ML-r2SCAN+rVV10 predicts that Tl₃AlBr₆ [Cmc2₁] has an enthalpy of formation of -1.07 eV/atom.

ML-HSE06 hybrid DFT predicts that CuNiO₂ [Pmna] has an optical permittivity ε_opt of 5.53.

ML-r2SCAN meta-GGA predicts that a neutral Ag vacancy in Rb5AgP2 [P63/mmc] (Ag-rich) has a formation energy E_f of 1.33 eV.

ML-r2SCAN with HSE06 band edges predicts that Zr_Y in KYMg₄Se₆ [P4̄m2] (remark: further charges may be stable) has a (1+/0) defect level above the top of the valence band of 2.04 eV.

ML-r2SCAN meta-GGA gives Zn₄AgSnGe₃As [P1̄] a predicted band-gap energy of 0.00 eV.

ML-r2SCAN+rVV10 gives K₃TaTe₂Se₂ [Pnma] an average lattice thermal conductivity κL at 300 K without isotope scattering (Boltzmann transport equation, r2SCAN) of 0.35 W/mK.

ML-r2SCAN+rVV10 predicts that SmOCl [P4/nmm] (at 300 K) has a monoisotopic lattice thermal conductivity of 6.5 W/mK.

ML-r2SCAN meta-GGA gives a-YSiOxNy (Y:Si = 71:29, O:N = 68:32) (remark: a learned potential made the glass) a low-frequency dielectric constant of 16.9.

ML-r2SCAN meta-GGA predicts that LaCuW2O8 [P-31c] (temperature: 300) has an average lattice thermal conductivity κL at 300 K without isotope scattering (Boltzmann transport equation, r2SCAN) of 1.21 W/mK.

ML-HSE06 hybrid DFT predicts that a (100)-oriented surface of strontium titanate (SrTiO₃) [P4mm] (from the bulk band edges) has an ionization potential of 6.40 eV.

ML-HSE06 hybrid DFT gives YPdAs [Fmm2] a predicted band-gap energy of 0.00 eV.

ML-r2SCAN meta-GGA gives a (101)-oriented TiAl₂Tc₂ surface [I4/mmm] a work function Φ of 4.18 eV.

ML-r2SCAN meta-GGA predicts that Ba24Ge5PuO36 [P-3] has a compression modulus of 70 GPa.

ML-r2SCAN meta-GGA predicts that Ti₄Co₂RuGa [R3̄m] has a predicted band-gap energy of 0.00 eV.

ML-PBEsol + spin-orbit coupling gives Zr₈Ti₂Si₂Sn₃C₃ [Cm] a bulk resistivity at room temperature of 56 μΩ cm.

ML-r2SCAN meta-GGA gives CaSc₃Cu₂Po [Pmma] a predicted band-gap energy of 0.00 eV.

ML-r2SCAN+rVV10 with HSE06 band edges predicts that the Cu₃Au (111)/BaF₂ (111) interface has an n-type barrier height of 3.69 eV.

ML-r2SCAN meta-GGA predicts that Mg₃As₂C₄ [C2/c] has an enthalpy of formation of -0.01 eV/atom.

ML-r2SCAN+rVV10 with HSE06 band edges predicts that Hf(0001) on BAs(110) (zinc blende structure) has an n-type barrier height of 1.33 eV.

ML-r2SCAN+rVV10 gives Ba2Mg2Cd5S9 [R3] a predicted band-gap energy of 2.32 eV.

ML-r2SCAN meta-GGA gives a (101)-oriented Ca₂ZnWO₆ surface [I4/m] (from the bulk band edges) an ionization potential of 5.45 eV.

ML-r2SCAN, quasi-harmonic to first order predicts that alpha-dicobalt silicide has a direction-averaged linear expansion coefficient αL(300 K) computed with the r2SCAN functional of 10.5 ×10⁻⁶ K⁻¹.

ML-HSE06 + spin-orbit coupling gives the Ge/AlGaAs (Al fraction 0.1875) interface grown on GaAs(001) (remark: this method failed a lab check) a band offset CBM(Al₀.₁₈₇₅Ga₀.₈₁₂₅As) − CBM(Ge) of 0.10 eV.

ML-r2SCANh predicts that As₂Te₄O₁₁ [C2/c] has a static dielectric constant ε0 of 19.0.

ML-HSE06 + spin-orbit coupling gives AlAs0.8125P0.1875/AlP on Al0.75Ga0.25P(001) (remark: this method failed a lab check) a band offset CBM(AlP) − CBM(AlAs₀.₈₁₂₅P₀.₁₈₇₅) of -0.08 eV.

an ML model of a learned potential predicts that a-SiAlTiOxNy (Si:Al:Ti = 68:20:12, O:N = 81:19) has a density ρ of 2.58 g/cc.

ML-r2SCAN meta-GGA predicts that ScAlTeO₆ [P4̄m2] (remark: without LO-TO splitting) has a maximum zone-center phonon frequency (no LO-TO splitting) of 792 cm-1.

ML-r2SCAN meta-GGA gives the interface between Yb₃Ge₅ and AlGaAs₂ (001) a γ_int of 0.08 J/m2.

ML-r2SCAN meta-GGA predicts that a (21̄1̄3)-oriented Lu₃ScPo₆ surface [R3] has a surface energy of 0.40 J/m2.

ML-r2SCAN meta-GGA gives DyPdSi [Pnma] a bulk resistivity at room temperature of 47 μΩ cm.

ML-r2SCAN meta-GGA predicts that a (102)-oriented BaWC₂ surface [Pnma] has a hydrogen adsorption energy calculated with the r²SCAN functional of -0.80 eV.

ML-r2SCAN+rVV10 with HSE06 band edges gives the CoSi₂ (111)/monolayer PtS₂ junction (remark: this method failed a lab check) an n-type barrier height of 1.02 eV.